Estimates, from a fitted model

For each compound: ML-estimated shear modulus [GPa]; ML-estimated formation enthalpy [eV per atom]; ML-estimated thermal conductivity [W/(m K)]; ML-estimated melting point [kelvin]
Fe0.96Ni0.04: 75, 0.02, 64, 1600
In₀.₂Sn₀.₈F₂: 12.3, -2.35, 0.9, 660
Sc₀.₈Y₀.₂Sb: 40.8, -1.15, 15, 2100
SrPr2MoO7: 52, -3.13, 1.2, 1900
TiNi2Sb2Rh: 54, -0.52, 9, 1300
C₁.₉₄O₀.₀₆NiTb: 97, -0.48, 15, 1800
Mo0.21Zr0.79: 33.1, -0.07, 11, 1700
TaC0.9604Cd0.0196 (Fm-3m): 213, -0.72, 47, 4000
Fe₀.₆₅₈Al₀.₂₈₂O: 67, -2.10, 5.6, 1800
LaInCu4: 39.7, -0.26, 1.9, 1200
V₀.₉P₀.₁O₁.₀₁ (Fm3̄m): 92, -2.34, 5.2, 2200
Ag₀.₈Co₆.₃₂W₀.₄₄Pt₀.₄₄: 74, 0.06, 21, 1500
TaSbW₂O₈: 58, -2.22, 2.4, 1400
HfN₂: 191, -1.31, 24, 2400
Ba0.42Ni4Sb5.9Sn6.1: 45.3, -0.27, 21, 1000
Y₂Zr: 26.0, -0.06, 12, 1600